Surrogate-model predictions

ZnTe (zinc telluride), V_Zn-mediated Ti_Zn diffusion, -2 charge state by ML-estimated r2SCAN → migration barrier 1.47 eV
AlN (aluminium nitride), V_N-mediated Ga_N diffusion, +1 charge state by estimated HSE06 → migration barrier 4.11 eV
InP (indium monophosphide), interstitial Cr (Cr_i) diffusion, +3 charge state by surrogate r2SCAN → migration barrier 1.48 eV
θ-aluminum(III) oxide (space group C2/m), interstitial Cu (Cu_i) diffusion, neutral by surrogate r2SCAN → migration barrier 0.15 eV